ML estimates for known or invented materials

We ran ML-r²SCAN on Sc$_{3}$Hg$_{2}$Ge$_{3}$BIr$_{8}$ (space group P1, No. 1) and found that its ΔE$_{f}$ is -0.57 eV atom⁻¹.
We ran ML-rev-vdW-DF2 on Lu$_{5}$SbTe$_{5}$ (space group C2/m, No. 12) and found that its estimated E$_{g}$ is 0.00 eV.
We ran ML-r²SCAN on PbInMg$_{14}$ (space group Immm, No. 71) and found that its average linear thermal expansion coefficient at room temperature is 21.1 10⁻⁶/K.
When the LaRu$_{2}$/InP(001) interface is calculated with ML-r²SCAN, the interfacial energy per unit area (γ$_{int}$) is -1.76 J m-2.
We ran ML-HSE on Ge$_{2}$O$_{3}$ (space group R$\bar{3}$, No. 148) and found that its electronic contribution to the dielectric constant is 3.86.
When CrLaSe$_{3}$(1 0 1) surface (space group Pnma, No. 62) (from the bulk band edges) is calculated with ML-HSE, the IP is 5.26 eV.
We ran ML-r²SCAN on CuGe$_{4}$O$_{9}$ (space group Pmmn, No. 59) and found that its effective mass of electrons is 6.4 mₑ.
We ran ML-r2SCAN+rVV10 on Nb–Ta–Si–O glass (18.7 at.% Nb, 5.6 at.% Ta, 5 at.% Si and 70.7 at.% O) (remark: a learned potential made the glass) and found that its energy of formation is -2.89 eV atom⁻¹.